- Sr6Tl4Te3Se9 [P-1]: ML-r2SCAN+rVV10 and r2SCAN Fröhlich polaron constant α of conduction electrons 1.51